Estimated by a model fitted to DFT

Calculations on the complex formed by a hafnium monovacancy and indium substituting for hafnium (V_Hf–In_Hf) in monoclinic hafnium oxide with ML-estimated HSE yield a binding energy Eb ((In_Hf–V_Hf)^{5-} from In_Hf^{1-} + V_Hf^{4-}, positive = bound) of -0.66 eV.

Calculations on diffusion of interstitial oxygen in 4H-silicon carbide (q = +2) with estimated HSE yield a migration barrier of 3.25 eV.